Surrogate-model predictions

We ran ML-estimated r²SCAN+rVV10 on tetragonal chromium dioxide (101) deposited on orthorhombic lead chloride (001) (remark: this method failed a lab check: work of separation) and found that its separation work is 0.64 J m⁻².
When hafnium(0001)/niobium disilicide (11−21) (C40 structure) is calculated with ML-estimated r²SCAN+rVV10 (remark: this method has passed no lab check, and failed one on pairs that react), the ideal work of separation (W_sep) is 4.16 J m⁻².
When TiAl(101) on BiOCl(001) (matlockite structure) is calculated with ML-estimated r²SCAN+rVV10 (remark: this method failed a lab check: a work of adhesion's change between two substrates), the ideal work of separation (W_sep) is 0.57 J m⁻².
When cubic NdMg2(111) deposited on orthorhombic Cu3Al(100) is calculated with ML-estimated r²SCAN+rVV10, the separation work is 2.4 J m⁻².
We ran ML-estimated r²SCAN+rVV10 on hexagonal pentatitanium trisilicide (0001) deposited on cubic calcium fluoride (111) (remark: this method failed a lab check: work of separation) and found that its separation work is 0.84 J m⁻².
We ran ML-estimated r²SCAN+rVV10 on Pm-3m SrTiO3(100) on Cmcm Sr2Ta2O7(010) and found that its separation work is 1.39 J m⁻².
We ran ML-estimated r²SCAN+rVV10 on cubic barium magnesium tungstate (100) deposited on trigonal titanium disulfide (0001) and found that its separation work is 0.6 J m⁻².
When tetragonal tantalum arsenide (001) deposited on cubic calcium(111) is calculated with ML-estimated r²SCAN+rVV10, the separation work is 2.39 J m⁻².